Surrogate-model predictions

Ca on Zn's site next to interstitial F in InGaZnO4 (P2/m) (an ordered alloy) was studied in ML-predicted HSE (remark: shallow levels aren't counted), where its trap depth E$_c$ − E$_t$ (0/+) equals 2.6 eV.

Within surrogate HSE, an interstitial Co atom paired with Ta at the Al position (Co$_{i}$–Ta$_{Al}$) in α-Al$_2$O$_3$ is found to have a complex binding energy (positive = bound) for (Ta$_{Al}$-Co$_{i}$)$^{•••}$ formed from Ta$_{Al}^{••}$ + Co$_{i}^{•}$ of -0.62 eV.

Within ML-HSE, B$_{i}$ migration in rhombohedral LaAlO$_3$ (charge state -1) is found to have a migration barrier of 1.77 eV.

Within ML-HSE, Mo at the W position paired with Li at the W position (Mo$_{W}$–Li$_{W}$) in 2H-WSe$_2$ (P6$_3$/mmc, hexagonal) (remark: shallow levels aren't counted) is found to have a trap depth E$_c$ − E$_t$ (2−/−) of 0.67 eV.

Within ML-HSE, C on Ga's site next to Mn on Ga's site in β-Ga2O3 (C2/m) is found to have a complex binding energy (positive = bound) for (C$_{Ga}$-Mn$_{Ga}$)$^{•••}$ formed from C$_{Ga}^{•}$ + Mn$_{Ga}^{••}$ of 0.18 eV.

Zr at the Al position paired with Zn at the Al position (Zr$_{Al}$–Zn$_{Al}$) in wurtzite AlN (P6$_3$mc, hexagonal) was studied in ML-HSE (remark: shallow levels aren't counted), where its trap level E$_t$ − E$_v$ (0/+) equals 0.4 eV.

Within ML-HSE, Au on C's site next to Sc on Si's site in 4H-SiC (P63mc) is found to have a complex binding energy (positive = bound) for (Au$_{C}$-Sc$_{Si}$)$^{•••}$ formed from Au$_{C}^{••}$ + Sc$_{Si}^{×}$ + h⁺ of 1.61 eV.

Within ML-HSE, P at the Mg position paired with C at the Mg position (P$_{Mg}$–C$_{Mg}$) in periclase (MgO) (remark: shallow levels aren't counted) is found to have a trap level E$_t$ − E$_v$ (0/+) of 4.67 eV.

Within ML-estimated HSE, O$_{i}$ migration in bulk 2H-MoS$_2$ (charge state -2) is found to have a migration barrier of 1.63 eV.

Na at the Si position paired with K at the Hf position (Na$_{Si}$–K$_{Hf}$) in hafnon (HfSiO$_4$) was studied in estimated HSE (remark: shallow levels aren't counted), where its trap level E$_t$ − E$_v$ (2−/−) equals 1.76 eV.

Within ML-predicted HSE, an interstitial O atom paired with an interstitial Li atom (O$_{i}$–Li$_{i}$) in diamond (C) is found to have a complex binding energy (positive = bound) for (Li$_{i}$-O$_{i}$)$^{•}$ formed from Li$_{i}^{•}$ + O$_{i}^{×}$ of 1.48 eV.

Within ML-r²SCAN, Fe migration by the interstitial mechanism in ZrO2 (P42/nmc) (tetragonal, charge +1) is found to have a migration barrier of 1.95 eV.

Interstitial Mn next to interstitial O in diamond cubic Si (Fd-3m) was studied in ML-HSE, where its complex binding energy (positive = bound) for neutral defects equals 0.65 eV.

Within ML-estimated HSE, a Si antisite on the N site paired with Ga at the Si position (Si$_{N}$–Ga$_{Si}$) in β-Si$_3$N$_4$ (P6$_3$/m, hexagonal) is found to have a complex binding energy (positive = bound) for (Ga$_{Si}$-Si$_{N}$)$^{•••}$ formed from Ga$_{Si}^{×}$ + Si$_{N}^{••}$ + h⁺ of 3.78 eV.

F at the O position paired with Cd at the Hf position (F$_{O}$–Cd$_{Hf}$) in monoclinic HfO$_2$ was studied in estimated HSE, where its complex binding energy (positive = bound) for E$_F$ at midgap equals 0.99 eV.

B on Si's site next to interstitial Ni in ZrSiO4 (I41/amd) was studied in ML-estimated HSE (remark: shallow levels aren't counted), where its trap level E$_t$ − E$_v$ (2+/3+) equals 0.19 eV.